Output of a DFT surrogate for possibly hypothetical materials

We ran an ML model of a dielectric-dependent hybrid with spin–orbit coupling on PbZrO3/KTaO3 on LaInO3(001) (remark: this method failed a lab check) and found that its electron barrier from the first layer into the second is -0.68 eV.

We ran an ML model of a dielectric-dependent hybrid with spin–orbit coupling on the K₀.₅Na₀.₅Ta₀.₅Nb₀.₅O₃/BaTi₀.₇₅Hf₀.₂₅O₃ heterojunction on SrTiO₃(001) (remark: this method failed a lab check) and found that its electron barrier from the first layer into the second is 0.11 eV.

We ran an ML model of a dielectric-dependent hybrid with spin–orbit coupling on NaSbO3/Na0.5Ag0.5SbO3 on NaTaO3(001) (remark: this method failed a lab check) and found that its electron barrier from the first layer into the second is -0.56 eV.

We ran an ML model of a dielectric-dependent hybrid with spin–orbit coupling on the LaGaO₃/La₀.₅Bi₀.₅Al₀.₂₅Sc₀.₇₅O₃ heterojunction on KNbO₃(001) (remark: this method failed a lab check) and found that its electron barrier from the first layer into the second is -0.79 eV.

When the CaTi₀.₂₅Zr₀.₇₅O₃/PbSn₀.₇₅Zr₀.₂₅O₃ heterojunction on SrZr₀.₅Hf₀.₅O₃(001) is calculated with an ML model of a dielectric-dependent hybrid with spin–orbit coupling (remark: this method failed a lab check), the electron barrier from the first layer into the second is -0.38 eV.

When the Pb₀.₅Ba₀.₅HfO₃/NaNbO₃ heterojunction on Sr₀.₅Pb₀.₅HfO₃(001) is calculated with an ML model of a dielectric-dependent hybrid with spin–orbit coupling (remark: this method failed a lab check), the electron barrier from the first layer into the second is -1.59 eV.

We ran an ML model of a dielectric-dependent hybrid with spin–orbit coupling on the Sr₀.₅Ba₀.₅HfO₃/Ba₀.₅Sr₀.₅Sn₀.₂₅Ti₀.₇₅O₃ heterojunction on KTa₀.₅Sb₀.₅O₃(001) (remark: this method failed a lab check) and found that its electron barrier from the first layer into the second is -1.89 eV.

We ran an ML model of a dielectric-dependent hybrid with spin–orbit coupling on the PbSnO₃/KTaO₃ heterojunction on BaTiO₃(001) (remark: this method failed a lab check) and found that its electron barrier from the first layer into the second is 0.02 eV.

When the β-Ga₁.₂₅Al₀.₇₅O₃/β-Al₀.₅In₀.₂₅Ga₁.₂₅O₃ heterojunction on β-AlGaO₃(001) is calculated with an ML model of a dielectric-dependent hybrid with spin–orbit coupling (remark: this method failed a lab check), the electron barrier from the first layer into the second is -0.55 eV.

We ran an ML model of a dielectric-dependent hybrid with spin–orbit coupling on PbHfO3/NaNbO3 on PrScO3(001) (remark: this method failed a lab check) and found that its electron barrier from the first layer into the second is -0.92 eV.

When the KNbO₃/SrZrO₃ heterojunction on CaZrO₃(001) is calculated with an ML model of a dielectric-dependent hybrid with spin–orbit coupling (remark: this method failed a lab check), the electron barrier from the first layer into the second is 2.51 eV.

When La0.5Bi0.5Ga0.25Sc0.75O3/Sr0.5Pb0.5HfO3 on LaScO3(001) is calculated with an ML model of a dielectric-dependent hybrid with spin–orbit coupling (remark: this method failed a lab check), the electron barrier from the first layer into the second is 0.37 eV.